This document contains no calculations or measurements, only machine-learned estimates of what each named method would give. Some random noise has been added.

The ML-predicted HSE06 result for the pairing energy (energy released on pairing) for neutral pair from neutral constituents of the Na(Ge)–Ti(Ge) pair in germanium is about 2.1 eV.
In ML-predicted r2SCAN+rVV10, the relaxed adhesion energy (work per area to split the interface, minimized over which surface keeps the impurity) associated with a layer of V(110) on a substrate of LaAlO3(11-20) with Ti at a dose of 8.7e14 cm^-2 sandwiched between them (remark: this method failed a lab check: a work of adhesion's change between two substrates) is about 2.19 J/m2.
For the association energy (neutral pair from neutral constituents, positive = bound) for a vacancy of O next to Sn on Zn's site in wurtzite ZnO (P63mc), the ML-predicted HSE06 value is 1.0 eV.
Density functional theory with ML-predicted r²SCAN puts the dopant segregation energy for the Pt_i defect at the buried interface of YGe (CrB type)-covered Si(110) (remark: an idealized interface) at -3.07 eV.
For a system consisting of Li(110)/Mo2C(111) with H at a coverage of 2/3 ML between film and substrate (remark: this method has passed no lab check, and failed one on pairs that react), the ML-predicted r2SCAN+rVV10 relaxed work of adhesion is about 2.6 J/m2.
As for S occupying one Si site at the boundary between Si(110) and a film of PdCu3 (relaxed from COD 5910109) (remark: an idealized interface), the interfacial segregation energy (energy at the preferred interface site, taking the semiconductor interior as zero) with ML-predicted r²SCAN comes out at about -2.7 eV.
For the In(101)-on-TiN(110) interface carrying P at 0.62 monolayer coverage (remark: this method has passed no lab check, and failed one on pairs that react), we find the ML-predicted r2SCAN+rVV10 relaxed work of separation (cost per unit area of detaching the film, with the impurity on the more favourable face) to be about 1.3 J/m2.
Within the ML-predicted HSE06 approximation, the binding energy of the complex (neutral pair from neutral constituents, isolated defects minus complex) for the lithium–boron complex (Li_{i}–B_{i}) in monoclinic hafnium(IV) oxide (P21/c, No. 14) takes the value -0.11 eV.
For a Se-for-Si substitution paired with a Na interstitial in zinc-blende SiGe (ordered alloy), the binding energy of the complex (neutral pair from neutral constituents, > 0 is attractive) at the ML-predicted HSE06 level of theory is about 0.60 eV.
The ML-predicted r²SCAN functional places the interfacial dopant segregation energy for the amorphous SixGe1−xO2 (x = 0.9)/Si(001) interface with one Be atom in place of a host Si atom (remark: an idealized interface; a learned potential made the glass) at -0.9 eV.
Modelling a Ta atom occupying a B lattice site adjacent to Mn at an interstitial site in c-boron nitride with ML-predicted HSE06, one finds that the binding energy (positive if they attract) (between neutral defects) is 0.6 eV.
The short answer is that the ML-predicted HSE06 pair binding energy (isolated defects minus complex) for neutral defects for the Pd–vacancy complex (Pd$_{i}$–V$_{La}$) in rhombohedral lanthanum aluminate (R$\bar{3}$c) is 6.83 eV.
The pairing energy for neutral pair from neutral constituents (energy released on pairing) obtained with ML-predicted HSE06 for the vacancy-Sc pair (V_In–Sc_i) in InGaZnO4 (IGZO) (P2/m, ordered arrangement of the alloy atoms) is about 9.3 eV.
Question: For the complex formed by substitutional Fe on the Ce site and substitutional Fe on the Ce site in fluorite CeO2, what is the complex binding energy (neutral defects, energy released on pairing) in ML-predicted HSE06? Answer: 1.1 eV.
Next is an extra W atom between lattice sites added to the N2V complex in diamond-cubic germanium (remark: all defects neutral), where ML-predicted HSE06 puts the incremental interstitial binding energy at about 4.7 eV.
The value we adopt for the ML-predicted HSE06 binding energy of the complex (isolated defects minus complex) for neutral defects of a silver–hafnium defect pair (Ag_Ge–Hf_i) in α-Ge is 1.99 eV.
Within ML-predicted HSE06, the binding energy (positive if they attract) (between neutral defects) for a complex of a vanadium substitutional on In and a B substitutional on In in bixbyite diindium trioxide comes to about 0.8 eV.
